Properties predicted by machine learning for real and hypothetical materials

ML-r²SCAN gives Mg₂Pt₅Mo in I4/mmm a plasma frequency of 3.9 eV.
ML-r²SCAN predicts that Y₃Fe₃CuNi₈ in P3m1 has a plasma frequency of 2.7 eV.
ML-r²SCAN predicts that Cr3PtN3 in Cmcm has a plasma frequency of 2.5 eV.
ML-r2SCAN, from the Fermi surface gives ZrTc₂GeB₄ in R-3m a mean plasma frequency of 4.2 eV.
ML-r²SCAN predicts that Sc7Ag5In in Imm2 has a plasma frequency of 2.1 eV.
ML-r²SCAN predicts that Ba₂Mn₃Ca in C2/c has a plasma frequency of 1.5 eV.
ML-r²SCAN gives Sr8Pd2Au in R-3m a plasma frequency of 2.2 eV.
ML-r²SCAN gives LiDy3Mg3C12 in P1 a plasma frequency of 2.3 eV.